* Sm5Fe2Tl intermetallic (I4/mcm), (001) facet: ML-r2SCAN meta-GGA workfunction 3.49 eV
* YTi2 intermetallic (P6/mmm), (30-31) facet: ML-r2SCAN+rVV10 workfunction 3.28 eV
* Zr2In intermetallic (P63/mmc), (10-13) facet: ML-r2SCAN meta-GGA workfunction 3.78 eV
* yttrium gold carbide Y3AuC2 (P-3m1), (0001) facet: ML-r2SCAN meta-GGA workfunction 3.79 eV
* TiTaAu2 intermetallic (Fm-3m), (331) facet: ML-r2SCAN meta-GGA workfunction 4.35 eV
* strontium gallium silicide Sr3Ga3Si (C2/m), (31-3) facet: ML-r2SCAN meta-GGA workfunction 3.00 eV
* Y3PtAg2 intermetallic (P4/mbm), (110) facet: ML-r2SCAN meta-GGA workfunction 3.25 eV
* tin palladium aluminum silicide SnPd4AlSi2 (P4/mmm), (112) facet: ML-r2SCAN meta-GGA workfunction 4.69 eV